Values estimated by a neural network for materials that may not exist.

[ML-r²SCAN] orthorhombic GdIrCu in Pnma, No. 62: estimated band gap = 0.0 eV
[ML-r²SCAN] Ba4Al9 in I4/mmm: estimated band gap = 0.0 eV